Rough figures, taken from calculations and perturbed at random.

The approximate HSE06+SOC value of the hole barrier from the first layer into the second for the interface of In0.625Ga0.375As0.875Sb0.125 with InGaAs (In fraction 0.625), strained to InP (001) is about 0.29 eV.
With the approximate HSE06+SOC functional, the hole barrier from the first layer into the second for In0.875Al0.125As/InAs0.125P0.875 on InAs0.125P0.875(110) works out to about 0.5 eV.
Our approximate HSE06+SOC estimate of the hole barrier from the first layer into the second for Ge/Si0.46875Ge0.40625Sn0.125 on Ge(001) is 0.4 eV.
Estimated hole barrier from the first layer into the second for the interface of AgNbO3 with KTa0.75Nb0.25O3, strained to KTaO3 (001) (approximate dielectric-dependent hybrid+SOC): about 0.8 eV.
We report the approximate HSE06+SOC hole barrier from the first layer into the second for the interface of InP with In0.6875Ga0.3125As0.375P0.625, strained to InP (110) as about -0.3 eV.
Property: hole barrier from the first layer into the second; system: the interface of Y0.5Bi0.5InO3 with Ba0.5Sr0.5TiO3, strained to Ba0.5Sr0.5TiO3 (001); approximate dielectric-dependent hybrid+SOC value: 0.78 eV.
The approximate HSE06+SOC value of the hole barrier from the first layer into the second for the interface of InGaN (In fraction 0.0625) with AlGaN (Al fraction 0.1875), strained to Al0.5Ga0.5N (0001) (remark: this method failed a lab check: barrier for holes) is 0.14 eV.
In approximate HSE06+SOC, the hole barrier from the first layer into the second associated with the interface of AlAsSb (Sb fraction 0.5) with Al0.375Ga0.625As0.375Sb0.625, strained to InAs0.4375P0.5625 (001) is -0.7 eV.
When the interface of Al0.75Ga0.25As0.6875Sb0.3125 with AlAsSb (Sb fraction 0.125), strained to AlAs0.875Sb0.125 (110) is treated with approximate HSE06+SOC, the hole barrier from the first layer into the second is about 0.52 eV.
Our approximate HSE06+SOC estimate of the hole barrier from the first layer into the second for In0.5625Ga0.4375As0.8125Sb0.1875/In0.75Ga0.25As on GaSb(001) is about 0.21 eV.
The hole barrier from the first layer into the second that approximate HSE06+SOC assigns to In0.375Ga0.625As/In0.9375Ga0.0625As0.125P0.875 on InP(110) is about 0.23 eV.
Density functional theory with approximate HSE06+SOC puts the hole barrier from the first layer into the second for the interface of In0.8125Al0.1875As0.625Sb0.375 with AlGaSb (Al fraction 0.1875), strained to InAs (001) at -0.33 eV.
For the hole barrier from the first layer into the second for the interface of β-(Al0.125Ga0.875)2O3 with β-AlIn0.25Ga0.75O3, strained to β-Ga2O3 (010) (remark: this method failed a lab check: barrier for holes), the approximate dielectric-dependent hybrid+SOC value is -0.07 eV.
